Machine-learning estimates, not calculations

With ML-predicted HSE06, we obtain for As migration by the vacancy mechanism in MgO [Fm-3m] (rock-salt, on O's site, paired with a vacancy of O, charge +1) a long-range migration barrier of 3.16 eV.
With estimated HSE06, we obtain for the Ta-on-Al substitution adjacent to the Ge-on-Al substitution in alpha-Al2O3 [R-3c] (remark: shallow levels aren't counted) an energy of the +1/0 transition above the valence band top of 5.23 eV.